Within ML-DFT-r2SCAN, Al2 Au3 Ga4(051) surface in Immm, No. 71 is found to have a WF of 4.47 eV.